Machine-learning estimates, not calculations

A complex of a Fe_Hf substitution and zirconium in place of one hafnium atom in HfO2 [Pca21] was studied in surrogate HSE06, where its binding energy at E_F = the host's own trapped hole's level equals 0 eV.